Q: What does ML-r2SCAN give for Ba2CuInS4 (space group P21/m)?
A: The predicted least direct gap slope with log volume is -2.45 eV.

Q: What does ML-r2SCAN give for Ca2La3MgBiO9 (space group Cm)?
A: The vibrational free energy (50 K) is 50.5 meV/atom.

Q: What does ML-r2SCAN give for MgTiNi₂ (space group P6₃/mmc)?
A: The states at Fermi level with spin-orbit coupling is 0.645 per eV per atom.

Q: What does ML-r2SCAN+rVV10 give for NiAl(110) bonded to CoSi(001) (remark: this method failed a lab check)?
A: The work of adhesion (at most twice the metal's surface energy) is 3.10 J/m².

Task: estimate the ML-HSE06 result for In₂Te₂S (space group Imm2).
Answer: electronic polarisability 26.7 Å³ per formula unit

Task: estimate the ML-r2SCAN result for Ti₃Al₃Li₄O₁₂Br (space group P6₃mc).
Answer: electron polaron binding 386 meV

Task: estimate the ML-r2SCAN result for Pt₆ScPd (space group P4/mmm).
Answer: interband ε2 (1.25 eV) 36.5

Task: estimate the ML-r2SCAN+rVV10 result for Rb2SrMgSb2 (space group P-4m2).
Answer: cohesive energy with spin-orbit coupling 2.62 eV/atom